At the ML-r2SCAN+U level, BaV2Ca6 (P42/mnm, no. 136) shows an estimated band gap of 0.00 eV.
At the ML-DFT (r2SCAN) level, Ge3Te2RuRh2O12 (P-1, no. 2) shows an estimated band gap of 0.43 eV.
According to ML-r2SCAN+U, Sr6Y3Mn12Au4O32 (Cmc21) has an estimated band gap of 0.21 eV.
According to ML-DFT (r2SCAN), Y4Co3Zn (Cmcm, no. 63) has an estimated band gap of 0.00 eV.
According to ML-DFT (r2SCAN), Y2As2PdPtO12 (P312) has an estimated band gap of 2.02 eV.
At the ML-TASK level, CaBeSi2P4 (I-4, no. 82) shows an estimated band gap of 1.69 eV.
At the ML-DFT (r2SCAN) level, Hf2ZrN4 (Pnma, no. 62) shows an estimated band gap of 0.58 eV.
At the ML-DFT (r2SCAN) level, La4Zn3C5 (C2/m, no. 12) shows an estimated band gap of 0.00 eV.